ML-r2SCAN+rVV10 with HSE06 band edges predicts that an orthorhombic NiSi (111)/tetragonal SnO$_{2}$ (110) Schottky contact (remark: this method failed a lab check) has a Schottky barrier height for electrons of -0.22 eV.
ML-r2SCAN+rVV10 with HSE06 band edges gives a cubic YbIn (111)/cubic ZnSe (110) Schottky contact (remark: this method failed a lab check) a Schottky barrier height for electrons of 0.63 eV.
ML-r2SCAN+rVV10 with HSE06 band edges predicts that a hexagonal MoP (0001)/orthorhombic InPO$_{4}$ (112) Schottky contact, lattice match 2 (remark: this method failed a lab check) has a Schottky barrier height for electrons of 1.21 eV.
ML-r2SCAN+rVV10 with HSE06 band edges gives a cubic Cu (100)/orthorhombic Sr$_{2}$Ta$_{2}$O$_{7}$ (010) Schottky contact, lattice match 2 (remark: this method failed a lab check) a Schottky barrier height for electrons of 0.19 eV.